According to ML-r2SCAN meta-GGA, PdV2S5 (space group C2/m) has a predicted band gap of 0.00 eV.
According to ML-HSE06 hybrid DFT, RbAuUTe3 (space group Cmcm) has a predicted band gap of 1.36 eV.